Estimated by a model fitted to DFT

estimated r²SCAN+rVV10 run on P63/mmc Tm(10-11) on Pm-3m ZrRu(100) finished: work of separation = 4.17 J/m²
estimated r²SCAN+rVV10 run on cubic Th (100) with an orthorhombic LaRh (010) overlayer finished: work of separation = 2.04 J/m²
estimated r²SCAN+rVV10 run on cubic ScPt3 (100) with a tetragonal V3B2 (201) overlayer finished: work of separation = 4.76 J/m²
estimated r²SCAN+rVV10 run on tetragonal Nb5Te4 (110) with a hexagonal NbN (10-11) overlayer finished: work of separation = 1.93 J/m²